Rough figures, taken from calculations and perturbed at random

| compound | space group | system | functional | remark | result |
|---|---|---|---|---|---|
| 3C-SiC | F-43m | carbon vacancy beside aluminum substituting for silicon | approximate HSE06 | Al_Si(0) may not be converged | binding energy for E_F pinned at the valence band's top 0.91 eV |
| monoclinic HfO2 | - | nearest-neighbour configuration of Y substituting for Hf and a single Sc atom replacing Hf | approximate HSE06 | the host may rearrange around Sc_Hf–Y_Hf(+1); the host may rearrange around Sc_Hf(+1) | association energy for Sc_Hf(+1) + Y_Hf(0) → Sc_Hf–Y_Hf(+1) 1.4 eV |
| Hf0.5Zr0.5O2 in hafnia's polar orthorhombic form, with Hf and Zr in alternate (001) planes | - | La on Hf's site next to Sr on Hf's site | approximate HSE06 | - | charge-conserving binding energy for La_Hf(0) + Sr_Hf(0) → La_Hf–Sr_Hf(0) 0.14 eV |